Estimated by a model fitted to DFT

4H-SiC, P on C's site next to a vacancy of Si
functional: ML-estimated HSE06
binding energy for all-neutral constituents: 4.29 eV

corundum (Al2O3), Cl on O's site next to Sn on Al's site
functional: surrogate HSE06
binding energy (Fermi level at the conduction band's bottom): 1.06 eV

silicon, first-neighbour pair formed by one Fe atom in an interstitial position and one As atom in place of a host Si atom
functional: ML-HSE06
binding energy (positive if they attract) (As_Si(+1) + Fe_i(0) → As_Si–Fe_i(+1)): -0.01 eV

zinc-blende InP (F-43m), Ga at a site normally held by P and the F_P substitutional defect side by side
functional: ML-HSE06
binding energy associated with F_P(+1) + Ga_P(-1) → F_P–Ga_P(0): 1.33 eV

diamond (C), 1NN complex of the N-on-C substitution with substitutional Si on the C site
functional: ML-predicted HSE06
energy gain upon N_C(+1) + Si_C(0) → N_C–Si_C(+1): 1.14 eV

wurtzite AlN (P63mc), interstitial C atom as a nearest neighbour of Ni occupying one Al site
functional: estimated HSE06
energy lowering upon pairing, Ni_Al(-1) + C_i(+2) → Ni_Al–C_i(+1): 2.45 eV

alpha-quartz SiO2 (P3221), complex of Fe substituting for Si and Sn at a Si site
functional: surrogate HSE06
binding energy when E_F lies at mid-gap: 0.03 eV

monoclinic HfO2, nearest-neighbor pair of substitutional I on the O sublattice and F at an O site
functional: ML-HSE06
binding energy of the pair in charge state +2: 0.18 eV

wurtzite GaN, hafnium substituting for gallium beside cadmium on the gallium site
functional: surrogate HSE06
binding energy with pair and constituents neutral: 3.29 eV

rhombohedral LaAlO3 (R-3c), nearest-neighbor pair of interstitial H and substitutional S on the O sublattice
functional: ML-HSE06
stabilization energy of the pair in S_O(+2) + H_i(+1) → S_O–H_i(+3): 0.09 eV

wurtzite ZnO, Ca substituting for Zn and one Se atom in place of a host O atom on neighbouring sites
functional: ML-HSE06
binding energy when E_F lies at mid-gap: -0.27 eV

cubic Y2O3, P atom occupying an O site paired with Ti in place of one Y atom
functional: ML-predicted HSE06
neutral binding energy: 2.44 eV

beta-Ga2O3 (C2/m), first-neighbour pair formed by Ca at a site normally held by Ga and a vacancy on the O sublattice
functional: estimated HSE06
equilibrium binding energy at the host's own trapped hole's level: 0.6 eV

β-Si3N4, Mn at a Si site beside substitutional B on the Si sublattice
functional: ML-predicted HSE06
binding energy in the neutral charge state: 1.41 eV

zinc-blende SiGe (F-43m), nearest-neighbour pair of a single Sn atom replacing Ge and C occupying one Ge site, an ordered alloy
functional: estimated HSE06
binding energy (positive if they attract) (Fermi level at the conduction band's bottom): 0.14 eV

diamond-cubic Ge (Fd-3m), P on Ge's site next to Pd on Ge's site
functional: estimated HSE06
neutral binding energy: 0.97 eV